Surrogate-model predictions

Fm-3m Pd(110) on P6/mmm YSi2(11-20) by ML-r2SCAN+rVV10 → work per unit area to separate the interface into two free surfaces 3.86 J/m^2
Ag2O3(010) grown on MgAl2Se4(0001) by ML-r2SCAN+rVV10 → work per unit area to separate the interface into two free surfaces 0.61 J/m^2
I41md TaAs(001) on P4/mmm TiAl(101) by ML-r2SCAN+rVV10 → work per unit area to separate the interface into two free surfaces 4.42 J/m^2
NaMgF3(101) grown on CdP2(100) by ML-r2SCAN+rVV10 → work per unit area to separate the interface into two free surfaces 0.5 J/m^2
Pmmn Cu3Al(001) on I4/mmm Ba2ZnN2(001) by ML-r2SCAN+rVV10 (remark: this method failed a lab check: work of separation) → work per unit area to separate the interface into two free surfaces 1.73 J/m^2
Fe2B(001) grown on Nb3Te(100) by ML-r2SCAN+rVV10 → work per unit area to separate the interface into two free surfaces 4.45 J/m^2
DyH2(111) grown on FeAl6(001) by ML-r2SCAN+rVV10 → work per unit area to separate the interface into two free surfaces 1.82 J/m^2
Pd(111) grown on TiAl(110) by ML-r2SCAN+rVV10 → work per unit area to separate the interface into two free surfaces 4.7 J/m^2
TaSb2(10-1) grown on MgF2(101) by ML-r2SCAN+rVV10 (remark: this method failed a lab check: work of separation) → work per unit area to separate the interface into two free surfaces 0.3 J/m^2
NbP(001) grown on InBr(010) by ML-r2SCAN+rVV10 (remark: this method failed a lab check: work of separation) → work per unit area to separate the interface into two free surfaces 1.66 J/m^2
Ag(001) on BN(0001) (layered boron nitride structure) by ML-r2SCAN+rVV10 (remark: this method failed its lab check) → reversible work per unit area to separate the interface into two free surfaces 0.4 J/m^2
NiTe2(0001) grown on rhombohedral MoS2(0001) by ML-r2SCAN+rVV10 (remark: this method failed a lab check: work of separation) → work per unit area to separate the interface into two free surfaces 0.32 J/m^2
Cmcm ZrSi(111) on P63mc GaN(10-10) by ML-r2SCAN+rVV10 (remark: this method failed a lab check: work of separation) → work per unit area to separate the interface into two free surfaces 2.09 J/m^2
TiAl(110) grown on CuAlSe2(110) by ML-r2SCAN+rVV10 (remark: this method failed a lab check: work of separation) → work per unit area to separate the interface into two free surfaces 1.47 J/m^2
Rb2Te(111) grown on KCuO2(010) by ML-r2SCAN+rVV10 → work per unit area to separate the interface into two free surfaces 0.47 J/m^2
NbIr(100) grown on Ge(100) by ML-r2SCAN+rVV10 (remark: this method failed a lab check: work of separation) → work per unit area to separate the interface into two free surfaces 3.34 J/m^2